1. CaGeClF3 in P213: ML-r²SCAN+rVV10 G 12.2 GPa
2. NiO6TiW in No. 163: ML-r²SCAN+U G 81 GPa
3. Au3InSn2 in No. 10: ML-DFT-r2SCAN G 18.0 GPa
4. Au7Ba2Sr3Te13Y3 in No. 1: ML-r²SCAN+rVV10 G 17.7 GPa
5. TlSiO3 in P-31m: ML-DFT-r2SCAN G 55 GPa
6. RaInGa9GeN12 in P-1: ML-DFT (LDA) G 87 GPa
7. LiTlBiCl5 in C2/c: ML-r²SCAN+rVV10 G 6.1 GPa
8. RaAgSF in P4/nmm: ML-r²SCAN+rVV10 G 27.0 GPa